Approximate values from a learned model for materials that may not exist (not calculations)

| Compound | Theory | Remark | Schottky barrier to the conduction band [eV] |
|---|---|---|---|
| Cmc2_1 SrBi2Ta2O9 (100) with a Pm-3m NdHg (100) overlayer | ML-r2SCAN+rVV10 with HSE06 band edges | this method failed a lab check; 4f levels left out | 0.59 |
| P4/mmm TiAlN2(001) [rock salt (100)] on Fm-3m SrO(100) | ML-r2SCAN+rVV10 with HSE06 band edges | this method failed a lab check | 0.19 |
| Cmc2_1 Gd3GaO6 (110) with a Fd-3m LaNi2 (100) overlayer | ML-r2SCAN+rVV10 with HSE06 band edges | this method failed a lab check; 4f levels left out | 1.28 |
| P63/mmc Ti(10-10) on Pmc21 AlInN2(010) [wurtzite (10-10)] | ML-r2SCAN+rVV10 with HSE06 band edges | this method failed a lab check | 0.41 |
| P63/mmc Zn(0001) on P-3m1 MgCl2(0001) | ML-r2SCAN+rVV10 with HSE06 band edges | this method failed a lab check | 2.09 |
| Fm-3m Al(111) on Pnma CaSc2O4(001) | ML-r2SCAN+rVV10 with HSE06 band edges | this method failed a lab check | 1.07 |
| Fm-3m LiBr (100) with a P4/mmm NbIr (101) overlayer | ML-r2SCAN+rVV10 with HSE06 band edges | this method failed a lab check | 2.50 |
| Fm-3m NaI (110) with a Fm-3m HfN (100) overlayer | ML-r2SCAN+rVV10 with HSE06 band edges | this method failed a lab check | 0.46 |